formula & method & remark & density [g/cm³] \\
\hline
amorphous Ta69Zr16Sb15 oxynitride with 50% N & ML-r²SCAN+rVV10 & a learned potential made the glass & 8.1 \\
melt-quenched amorphous tantalum niobium zirconium germanium oxide (Nb/(Ta+Nb+Zr+Ge) = 0.28, Zr/(Ta+Nb+Zr+Ge) = 0.25, Ge/(Ta+Nb+Zr+Ge) = 0.08) & ML-r²SCAN+rVV10 & a learned potential made the glass & 5.9 \\
melt-quenched amorphous zinc titanium boron tantalum oxide (Ti/(Zn+Ti+B+Ta) = 0.38, B/(Zn+Ti+B+Ta) = 0.12, Ta/(Zn+Ti+B+Ta) = 0.06) & ML-r²SCAN+rVV10 & a learned potential made the glass & 4.8 \\
melt-quenched amorphous N-Te (46 at.% Te, balance N) & ML-r2SCAN & a learned potential made the glass & 5.0 \\
melt-quenched amorphous HfSiON (26.3 at.% Hf, 7.9 at.% Si, 60.5 at.% O and 5.3 at.% N) & ML-r²SCAN+rVV10 & a learned potential made the glass & 7.9 \\
amorphous Sb49As18Ge11Te22 & ML-r²SCAN+rVV10 & a learned potential made the glass & 5.9 \\
amorphous Ga36B13Ge6S45 & ML-r²SCAN+rVV10 & a learned potential made the glass & 3.6 \\
melt-quenched amorphous titanium bismuth oxide (Ti0.83Bi0.17O1.915) & ML-r²SCAN+rVV10 & a learned potential made the glass & 5.0 \\
melt-quenched amorphous boron germanium silicon oxide (Ge/(B+Ge+Si) = 0.18, Si/(B+Ge+Si) = 0.12) & ML-r²SCAN+rVV10 & a learned potential made the glass & 2.3 \\
amorphous Hf49Si22Zn20Ga9 oxide & ML-r²SCAN+rVV10 & a learned potential made the glass & 6.9 \\
melt-quenched amorphous tellurium silicon germanium bismuth oxide (Si/(Te+Si+Ge+Bi) = 0.17, Ge/(Te+Si+Ge+Bi) = 0.12, Bi/(Te+Si+Ge+Bi) = 0.11) & ML-r²SCAN+rVV10 & a learned potential made the glass & 5.3 \\
amorphous Sb13As10Te69Se8 & ML-r²SCAN+rVV10 & a learned potential made the glass & 5.7 \\
melt-quenched amorphous gallium hafnium sodium oxide (Hf/(Ga+Hf+Na) = 0.22, Na/(Ga+Hf+Na) = 0.17) & ML-r²SCAN+rVV10 & a learned potential made the glass & 5.9 \\
melt-quenched amorphous hafnium magnesium oxide (Hf0.82Mg0.18O1.82) & ML-r²SCAN+rVV10 & a learned potential made the glass & 8.8 \\
melt-quenched amorphous tantalum bismuth zirconium oxide (Bi/(Ta+Bi+Zr) = 0.45, Zr/(Ta+Bi+Zr) = 0.06) & ML-r²SCAN+rVV10 & a learned potential made the glass & 8.2 \\
melt-quenched amorphous YBiON (40.5 at.% Y, 4.5 at.% Bi, 29.7 at.% O and 25.3 at.% N) & ML-r²SCAN+rVV10 & a learned potential made the glass & 5.4 \\
melt-quenched amorphous niobium silicon oxide (Nb0.85Si0.15O2.425) & ML-r²SCAN+rVV10 & a learned potential made the glass & 3.8 \\
melt-quenched amorphous Ti-Sn-O (cation ratio Ti:Sn = 72:28) & ML-r²SCAN+rVV10 & a learned potential made the glass & 4.7 \\
amorphous Hf38La28Pb24Si10 oxide & ML-r²SCAN+rVV10 & a learned potential made the glass & 7.6 \\
a-Mo-Y-Al (35 at.% Y and 13 at.% Al, balance Mo) & ML-r2SCAN & a learned potential made the glass & 6.6 \\
melt-quenched amorphous phosphorus lanthanum aluminum oxide (La/(P+La+Al) = 0.32, Al/(P+La+Al) = 0.14) & ML-r²SCAN+rVV10 & a learned potential made the glass & 3.9 \\
melt-quenched amorphous SnTeON (32.7 at.% Sn, 5.8 at.% Te, 30.8 at.% O and 30.8 at.% N) & ML-r²SCAN+rVV10 & a learned potential made the glass & 6.2 \\
a-Co-Si-B (7 at.% Si and 6 at.% B, balance Co) & ML-r2SCAN & a learned potential made the glass & 8.4 \\
melt-quenched amorphous silicon phosphorus germanium oxide (P/(Si+P+Ge) = 0.2, Ge/(Si+P+Ge) = 0.1) & ML-r²SCAN+rVV10 & a learned potential made the glass & 2.4 \\
amorphous Hf67Lu33 oxynitride with 16% N & ML-r²SCAN+rVV10 & a learned potential made the glass & 9.6 \\
amorphous Sn63Bi37 oxide & ML-r²SCAN+rVV10 & a learned potential made the glass & 7.3 \\
amorphous Hf81Ti15Sr4 oxide & ML-r²SCAN+rVV10 & a learned potential made the glass & 8.5 \\
melt-quenched amorphous indium tin tungsten oxide (Sn/(In+Sn+W) = 0.16, W/(In+Sn+W) = 0.11) & ML-r²SCAN+rVV10 & a learned potential made the glass & 6.9 \\
amorphous Co80B13C7 & ML-r2SCAN & a learned potential made the glass & 8.4 \\
amorphous Ni36C48In16 & ML-r2SCAN & a learned potential made the glass & 6.7 \\
melt-quenched amorphous Se-Ge (13 at.% Ge, balance Se) & ML-r²SCAN+rVV10 & a learned potential made the glass & 4.2 \\
melt-quenched amorphous Hf-Ti-Si-O (cation ratio Hf:Ti:Si = 86:8:6) & ML-r²SCAN+rVV10 & a learned potential made the glass & 8.7 \\